Machine-learning estimates, not calculations

estimated hybrid DFT (HSE06) predicts that a pair made of substitutional bismuth on the carbon site and substitutional scandium on the silicon site in 4H-carborundum (remark: shallow levels aren't counted) has a (+/0) CTL above the VBM of 0.89 eV.
ML-predicted hybrid DFT (HSE06) predicts that a pair made of substitutional indium on the gallium site and substitutional tungsten on the gallium site in gallium mononitride (remark: shallow levels aren't counted) has a (2+/+) CTL above the VBM of 1.89 eV.
ML-estimated DFT (r2SCAN) gives titanium-vacancy-assisted migration of titanium-site strontium in titanium(III) nitride a migration barrier of 3.91 eV.
ML-hybrid DFT (HSE06) gives a pair made of substitutional germanium on the silicon site and substitutional tellurium on the oxygen site in alpha-quartz silicon(IV) oxide a binding energy (E_F at the CBM, energy released on pairing) of 1.33 eV.